Approximate values from a learned model for possibly hypothetical materials

According to ML-r²SCAN, Ti3MoS6 (R-3) has a bulk modulus K of 83 GPa.